# Surrogate-model predictions for possibly hypothetical materials

ML-DFT-r2SCAN gives Ca6Pd5Sn [#71] a plasma frequency of 3.72 eV.